* GaAs/Si0.03125Ge0.84375Sn0.125 on GaAs(001): ML-HSE06 + SOC (remark: this method failed a lab check) conduction band offset of Si₀.₀₃₁₂₅Ge₀.₈₄₃₇₅Sn₀.₁₂₅ with respect to GaAs -0.08 eV
* InAs₀.₆₈₇₅P₀.₂₅Sb₀.₀₆₂₅/In₀.₃₇₅Ga₀.₆₂₅As₀.₅₆₂₅Sb₀.₄₃₇₅ interface, strained to GaSb (001): ML-HSE06 + SOC (remark: this method failed a lab check) conduction band offset of In₀.₃₇₅Ga₀.₆₂₅As₀.₅₆₂₅Sb₀.₄₃₇₅ with respect to InAs₀.₆₈₇₅P₀.₂₅Sb₀.₀₆₂₅ 0.22 eV
* AlP₀.₉₃₇₅Sb₀.₀₆₂₅/GaAs₀.₈₁₂₅P₀.₁₈₇₅ interface, strained to In₀.₂₅Ga₀.₇₅P (001): ML-HSE06 + SOC (remark: this method failed a lab check) conduction band offset of GaAs₀.₈₁₂₅P₀.₁₈₇₅ with respect to AlP₀.₉₃₇₅Sb₀.₀₆₂₅ 0.53 eV
* In0.125Al0.875As0.5P0.5/GaAs0.625P0.375 on GaAs(001): ML-HSE06 + SOC (remark: this method failed a lab check) conduction band offset of GaAs₀.₆₂₅P₀.₃₇₅ with respect to In₀.₁₂₅Al₀.₈₇₅As₀.₅P₀.₅ 0.21 eV
* Hg₀.₀₆₂₅Mg₀.₉₃₇₅Te/aluminum antimonide interface, strained to MgTe (001): ML-HSE06 + SOC (remark: this method failed a lab check) conduction band offset of AlSb with respect to Hg₀.₀₆₂₅Mg₀.₉₃₇₅Te -0.31 eV
* In₀.₅Al₀.₀₆₂₅Ga₀.₄₃₇₅As/Hg₀.₅₆₂₅Cd₀.₄₃₇₅S interface, strained to InP (001): ML-HSE06 + SOC (remark: this method failed a lab check) conduction band offset of Hg₀.₅₆₂₅Cd₀.₄₃₇₅S with respect to In₀.₅Al₀.₀₆₂₅Ga₀.₄₃₇₅As -0.50 eV
* Zn0.5625Mg0.4375Te/In0.1875Al0.8125As0.25Sb0.75 on InAs(001): ML-HSE06 + SOC (remark: this method failed a lab check) conduction band offset of In₀.₁₈₇₅Al₀.₈₁₂₅As₀.₂₅Sb₀.₇₅ with respect to Zn₀.₅₆₂₅Mg₀.₄₃₇₅Te -0.20 eV
* Hg₀.₂₅Mg₀.₇₅Se/In₀.₅Ga₀.₅As interface, strained to GaSb (001): ML-HSE06 + SOC (remark: this method failed a lab check) conduction band offset of In₀.₅Ga₀.₅As with respect to Hg₀.₂₅Mg₀.₇₅Se -0.56 eV
* Si₀.₁₅₆₂₅Ge₀.₈₄₃₇₅/germanium interface, strained to Si₀.₂₈₁₂₅Ge₀.₇₁₈₇₅ (110): ML-HSE06 + SOC (remark: this method failed a lab check) conduction band offset of Ge with respect to Si₀.₁₅₆₂₅Ge₀.₈₄₃₇₅ -0.02 eV
* Zn₀.₄₃₇₅Cd₀.₅₆₂₅Se/MgS₀.₃₁₂₅Se₀.₆₈₇₅ interface, strained to ZnTe (001): ML-HSE06 + SOC (remark: this method failed a lab check) conduction band offset of MgS₀.₃₁₂₅Se₀.₆₈₇₅ with respect to Zn₀.₄₃₇₅Cd₀.₅₆₂₅Se 1.06 eV
* indium phosphide/Al₀.₃₁₂₅Ga₀.₆₈₇₅As₀.₃₇₅Sb₀.₆₂₅ interface, strained to In₀.₅₆₂₅Al₀.₄₃₇₅As (001): ML-HSE06 + SOC (remark: this method failed a lab check) conduction band offset of Al₀.₃₁₂₅Ga₀.₆₈₇₅As₀.₃₇₅Sb₀.₆₂₅ with respect to InP 0.52 eV
* AlAs₀.₂₅Sb₀.₇₅/InAs₀.₈₁₂₅P₀.₁₈₇₅ interface, strained to GaSb (001): ML-HSE06 + SOC (remark: this method failed a lab check) conduction band offset of InAs₀.₈₁₂₅P₀.₁₈₇₅ with respect to AlAs₀.₂₅Sb₀.₇₅ -1.16 eV
* GaP0.6875Sb0.3125/GaP0.125Sb0.875 on Si0.71875Ge0.28125(001): ML-HSE06 + SOC (remark: this method failed a lab check) conduction band offset of GaP₀.₁₂₅Sb₀.₈₇₅ with respect to GaP₀.₆₈₇₅Sb₀.₃₁₂₅ -0.12 eV
* In₀.₂₅Ga₀.₇₅As/Al₀.₆₈₇₅Ga₀.₃₁₂₅As₀.₄₃₇₅Sb₀.₅₆₂₅ interface, strained to InP (001): ML-HSE06 + SOC (remark: this method failed a lab check) conduction band offset of Al₀.₆₈₇₅Ga₀.₃₁₂₅As₀.₄₃₇₅Sb₀.₅₆₂₅ with respect to In₀.₂₅Ga₀.₇₅As 0.95 eV
* InAs₀.₉₃₇₅Sb₀.₀₆₂₅/In₀.₇₅Ga₀.₂₅P interface, strained to InP (001): ML-HSE06 + SOC (remark: this method failed a lab check) conduction band offset of In₀.₇₅Ga₀.₂₅P with respect to InAs₀.₉₃₇₅Sb₀.₀₆₂₅ 0.53 eV
* In₀.₇₅Al₀.₂₅As/In₀.₆₈₇₅Al₀.₃₁₂₅As interface, strained to Cd₀.₀₆₂₅Mg₀.₉₃₇₅Se (110): ML-HSE06 + SOC (remark: this method failed a lab check) conduction band offset of In₀.₆₈₇₅Al₀.₃₁₂₅As with respect to In₀.₇₅Al₀.₂₅As 0.07 eV
* In0.5625Al0.1875Ga0.25As/GaAs on GaSb(001): ML-HSE06 + SOC (remark: this method failed a lab check) conduction band offset of GaAs with respect to In₀.₅₆₂₅Al₀.₁₈₇₅Ga₀.₂₅As -0.04 eV
* In0.25Ga0.75As0.25Sb0.75/In0.25Al0.125Ga0.625As on InP(110): ML-HSE06 + SOC (remark: this method failed a lab check) conduction band offset of In₀.₂₅Al₀.₁₂₅Ga₀.₆₂₅As with respect to In₀.₂₅Ga₀.₇₅As₀.₂₅Sb₀.₇₅ -0.43 eV
* Al0.1875Ga0.8125As0.0625P0.9375/In0.125Ga0.875P on GaP(001): ML-HSE06 + SOC (remark: this method failed a lab check) conduction band offset of In₀.₁₂₅Ga₀.₈₇₅P with respect to Al₀.₁₈₇₅Ga₀.₈₁₂₅As₀.₀₆₂₅P₀.₉₃₇₅ 0.06 eV
* Al₀.₇₅Ga₀.₂₅As₀.₅₆₂₅Sb₀.₄₃₇₅/In₀.₂₅Al₀.₇₅As₀.₅Sb₀.₅ interface, strained to InP (001): ML-HSE06 + SOC (remark: this method failed a lab check) conduction band offset of In₀.₂₅Al₀.₇₅As₀.₅Sb₀.₅ with respect to Al₀.₇₅Ga₀.₂₅As₀.₅₆₂₅Sb₀.₄₃₇₅ 0.03 eV
* Al0.1875Ga0.8125As/MgS on InP(110): ML-HSE06 + SOC (remark: this method failed a lab check) conduction band offset of MgS with respect to Al₀.₁₈₇₅Ga₀.₈₁₂₅As 0.74 eV
* Hg₀.₆₂₅Cd₀.₃₇₅S/Al₀.₂₅Ga₀.₇₅As₀.₇₅Sb₀.₂₅ interface, strained to AlAs₀.₈₁₂₅P₀.₁₈₇₅ (110): ML-HSE06 + SOC (remark: this method failed a lab check) conduction band offset of Al₀.₂₅Ga₀.₇₅As₀.₇₅Sb₀.₂₅ with respect to Hg₀.₆₂₅Cd₀.₃₇₅S 1.24 eV
* In₀.₈₇₅Ga₀.₁₂₅As/In₀.₈₇₅Al₀.₁₂₅As₀.₁₈₇₅P₀.₈₁₂₅ interface, strained to In₀.₇₅Al₀.₂₅As (001): ML-HSE06 + SOC (remark: this method failed a lab check) conduction band offset of In₀.₈₇₅Al₀.₁₂₅As₀.₁₈₇₅P₀.₈₁₂₅ with respect to In₀.₈₇₅Ga₀.₁₂₅As 0.54 eV
* CdS₀.₃₁₂₅Se₀.₆₈₇₅/Al₀.₅Ga₀.₅As₀.₄₃₇₅Sb₀.₅₆₂₅ interface, strained to GaSb (001): ML-HSE06 + SOC (remark: this method failed a lab check) conduction band offset of Al₀.₅Ga₀.₅As₀.₄₃₇₅Sb₀.₅₆₂₅ with respect to CdS₀.₃₁₂₅Se₀.₆₈₇₅ 0.81 eV